Estimates, from a fitted model

For each compound: ML-estimated workfunction [eV]; ML-estimated formation enthalpy per atom [eV/at.]; ML-estimated incompressibility [gigapascals]
R32 Co3Se2 = 4.9 -0.25 100
Cs2Se (cesium selenide) = 2.3 -1.32 13.8
Mg4B = 3.6 -0.06 52
Ti0.75Zr0.25C0.96 = 4.2 -0.98 232
Pr0.7La0.3 = 3.0 -0.06 28.6
AgCr0.99Fe0.01S2 = 5.0 -0.67 70
Cu0.2Ni0.8O = 5.3 -1.17 172
HoO4 = 5.4 -1.97 90
Co0.92Sn1.08N2 = 4.6 0.01 163
EuCl6 = 5.9 -1.39 11.8
Pm-3m Ce0.6Sr0.4B6 = 2.5 -0.51 173
GeS0.95Se0.05 = 5.3 -0.35 36.1
YO6 = 5.6 -1.15 27.9
Ni0.6Pd0.4 = 4.9 -0.04 182
Zr3Cd3CuSc20 = 3.6 -0.18 64
Fe0.04Sb0.96 = 4.6 -0.02 44.6
RbBi0.23Sb0.77Te2 = 4.3 -0.57 23.8
Li3Pr7O12 = 3.7 -3.37 113
Pm-3m La0.26Sr0.74B6 = 2.6 -0.46 162
TeTa2As2 = 4.7 -0.56 66
TbGa5.62Sn0.25 = 4.1 -0.37 71
P21/c NiH4TeO5 = 5.2 -1.08 42.2
La0.1Ca0.9B6 = 2.8 -0.44 166
Ti0.5La0.5B5.86 = 3.6 -0.49 199